Rough figures, taken from calculations and perturbed at random.

Based on approximate HSE06 with spin–orbit coupling, the hole barrier from the first layer into the second for ZnO/Mg0.0625Cd0.25Zn0.6875O on ZnO(0001) (remark: this method failed a lab check: barrier for holes) is estimated at about -0.1 eV.
Property: hole barrier from the first layer into the second; system: the Hg₀.₁₂₅Mg₀.₈₇₅S₀.₇₅Te₀.₂₅/InP heterojunction on InP(110); approximate HSE06 with spin–orbit coupling value: about -0.70 eV.
With the approximate dielectric-dependent hybrid with spin–orbit coupling functional, the hole barrier from the first layer into the second for the LaAl₀.₂₅Y₀.₇₅O₃/BaZrO₃ heterojunction on BaZrO₃(001) works out to about 0.29 eV.
For the GaSb/In₀.₈₁₂₅Al₀.₁₈₇₅As heterojunction on GaSb(001), the hole barrier from the first layer into the second at the approximate HSE06 with spin–orbit coupling level of theory is about 0.6 eV.
For SrSnO3/Ba0.5Pb0.5Hf0.75Sn0.25O3 on Ba0.5Pb0.5Hf0.75Sn0.25O3(001), we find the approximate dielectric-dependent hybrid with spin–orbit coupling hole barrier from the first layer into the second to be -0.77 eV.
The hole barrier from the first layer into the second that approximate HSE06 with spin–orbit coupling assigns to Hg0.625Zn0.375S0.3125Se0.6875/Hg0.4375Mg0.5625S0.9375Se0.0625 on InP(001) is about 0.6 eV.
For the Mg₀.₀₆₂₅Zn₀.₉₃₇₅O/Mg₀.₁₈₇₅Zn₀.₈₁₂₅O heterojunction on GaN(0001) (remark: this method failed a lab check: barrier for holes), the approximate HSE06 with spin–orbit coupling hole barrier from the first layer into the second is 0.18 eV.
